Approximate values from a learned model for known or invented materials (not calculations):

Compound & Space group & Case & Functional & Result \\
\hline
Sm2GdGa3O9 & P-1, #2 & - & ML-DFT (r2SCAN) & mean κ_lat at 300 K with no phonon–isotope scattering (r2SCAN phonon BTE) 3.3 W/(m·K) \\
La2InN3 & C2/c, #15 & calculated at 300 K & ML-DFT (r2SCAN) & lattice contribution to thermal conductivity in the isotopically pure limit 2.11 W/(m·K) \\